Estimates, from a fitted model

As discussed, the ML-estimated thermal conductivity k of Dy2 O21 Si6 Y4 is 1.84 W m⁻¹ K⁻¹.
Br6 C1 Li6 S2 is known to have a room-temperature ML-estimated formation enthalpy of -1.23 eV per atom.
Lab notebook, p. 12: Sm2MgTi0.9Hf0.1O6, ML-estimated energy gap = 3.83 electronvolts
Inset: Be2 O7 Si2 Sr1; ML-estimated atomic volume = 10.44 Å³.
yeah NdO0.19F0.81BiS2 has an ML-estimated band gap of 1.1 electronvolts
For the model, KAu gets an ML-estimated band-gap energy of 1.98 eV.
Nominal ML-estimated Debye temperature of Ba0.92Zr4Sb6.51Ge5.49: 407 kelvin
The material of interest, As1 Cr1 Te3, has an ML-estimated band gap energy of 0.77 electronvolts.
W0.62Mo0.38Se2's ML-estimated fundamental gap is 1.56 electron volts.
Na8SnO6's room-temperature ML-estimated formation enthalpy is -1.7 eV/at..
The ML-estimated band gap energy shown by Sr3Ga2Cl1.94Br0.06O5 is 4.48 eV.
LaN0.893Pt0.047 shows an ML-estimated band-gap energy of around 1.44 eV.